NbB on top of ZnS(110) by ML-r²SCAN with HSE06 band edges (remark: this method failed a lab check) => electron barrier 1.25 eV
Be2Fe on top of 4H-SiC(0001) by ML-r²SCAN with HSE06 band edges (remark: this method failed a lab check) => electron barrier 1.19 eV